Estimates for ideal, clean interfaces

With ML-predicted r²SCAN+rVV10, we obtain for a hexagonal ZrNi₃(10-10)/tetragonal PrOI(001) stack (remark: this method failed a lab check: work of separation) a work of interfacial separation of 0.58 J m-2.